Estimates for ideal, clean interfaces

| compound | method | remark | result |
|---|---|---|---|
| Ag(001) in contact with PtSi(210) | surrogate r2SCAN+rVV10 | this method has passed no lab check, and failed one on pairs that react | ideal work of separation (W_sep) 1.98 J/m2 |
| Nb₃Si₂(100) [P4/mbm] on a PtAl(100) [P2₁3] substrate | surrogate r2SCAN+rVV10 | - | separation work 3.32 J/m2 |
| LaRh₂(100) [Fd3̄m] on an Ag(111) [Fm3̄m] substrate | surrogate r2SCAN+rVV10 | - | separation work 2.32 J/m2 |
| Pm-3m Ni3Ge(100) on Fd-3m Si(100) | surrogate r2SCAN+rVV10 | this method failed a lab check: work of separation | separation work 3.99 J/m2 |
| ZrH₂(101) [I4/mmm] on a HoTe(100) [Fm3̄m] substrate | surrogate r2SCAN+rVV10 | - | separation work 1.23 J/m2 |
| I4/mcm Ir3Si(101) on P63/m AcCl3(10-10) | surrogate r2SCAN+rVV10 | this method failed a lab check: work of separation | separation work 0.58 J/m2 |
| WB(001) [I4₁/amd] on a BaHI(001) [P4/nmm] substrate | surrogate r2SCAN+rVV10 | this method failed a lab check: work of separation | separation work 0.33 J/m2 |
| Cu₂ZnGeTe₄(100) [I4̄] on a CaSe(100) [Fm3̄m] substrate | surrogate r2SCAN+rVV10 | - | separation work 0.27 J/m2 |
| HfRu(110) [Pm3̄m] on a HfSiO₄(101) [I4₁/amd] substrate | surrogate r2SCAN+rVV10 | this method failed a lab check: work of separation | separation work 2.22 J/m2 |
| Zr₂Ni(211) [I4/mcm] on a RbCl(100) [Fm3̄m] substrate | surrogate r2SCAN+rVV10 | this method failed a lab check: work of separation | separation work 0.57 J/m2 |
| Nb₃Au(110) [Pm3̄n] on an YSb(100) [Fm3̄m] substrate | surrogate r2SCAN+rVV10 | - | separation work 2.23 J/m2 |
| PaN(100) [Fm3̄m] on a Ta₃Al₂C(110) [P4₁32] substrate | surrogate r2SCAN+rVV10 | - | separation work 2.5 J/m2 |